{"formula": "a-HfO₂ with a Ti₃Ta metal gate, with 7 interfacial O atoms per nm²", "xc": "ML-DFT-r2SCAN", "remark": "a learned potential made the glass", "unrelaxed work of separation [J/m²]": 3.37}
{"formula": "a-HfO₂ with a crystalline Nb₃Ir metal gate", "xc": "ML-DFT-r2SCAN", "remark": "a learned potential made the glass", "unrelaxed work of separation [J/m²]": 3.31}
{"formula": "a-ZrO₂ with a Mo₃Ni metal gate, with 4.5 interfacial O atoms per nm²", "xc": "ML-DFT-r2SCAN", "remark": "a learned potential made the glass", "unrelaxed work of separation [J/m²]": 3.04}
{"formula": "a-ZrO₂ with a crystalline PtN metal gate", "xc": "ML-DFT-r2SCAN", "remark": "a learned potential made the glass", "unrelaxed work of separation [J/m²]": 1.85}